Surrogate-model predictions for possibly hypothetical materials (not calculations).

## bismuth sulfide [R-3m], Fe on the Bi site
ML-r²SCAN+rVV10 with HSE06 band edges results
remark: further charges may be stable
charge-state transition level (0/+1) referenced to the VBM: 0.28 eV

## Ca₃Si₂P₄ [C2/c]
ML-r²SCAN results
remark: without LO-TO splitting
top zone-centre optical mode: 519 cm^-1

## Hg0.5Mg0.5Te/Zn0.1875Mg0.8125Te on CdTe(001)
ML-HSE06 + SOC results
remark: this method failed a lab check
valence band discontinuity ΔEv (positive if higher in the first layer): 0.44 eV

## interface of PbTiO₃ with Ba₀.₅Sr₀.₅Zr₀.₂₅Ti₀.₇₅O₃ (substrate: NaNbO₃(001))
an ML model of a dielectric-dependent hybrid + SOC results
remark: this method failed a lab check
valence band discontinuity ΔEv (positive if higher in the first layer): 1.20 eV

## lanthanum [P6₃/mmc], dilute Pd impurity
ML-r²SCAN results
E_sol relative to the pure solute element: -0.85 eV

## MgZrAgZn [F-43m]
ML-r²SCAN results
plasma energy: 4.83 eV

## NaZn(CO₃)(OH) [Amm2]
ML-HSE results
ε_inf: 2.41

## potassium tetrabromopalladate(II) [P4/mmm], (110) slab, from the bulk band edges
ML-r²SCAN+rVV10 results
ionization potential: 4.79 eV

## Ca₇MgZn₈O₁₆(100) surface [Cm]
ML-r²SCAN results
surface energy: 1.12 J/m²

## CuSi₃Ni₂S₂O₁₅ [P2₁/m]
ML-r²SCAN+U+rVV10 results
bulk modulus B: 78 GPa

## amorphous SiO₂/HfO₂ with a mixed-oxide dipole layer (75% Th, 25% Ca)
ML-r²SCAN results
remark: a learned potential made the glass; this method failed a lab check; the HfO2 is largely crystalline
change in threshold voltage: -0.536 V

## KYSiS₄ [P2₁]
ML-r²SCAN and r²SCAN+rVV10 results
ε_inf: 4.30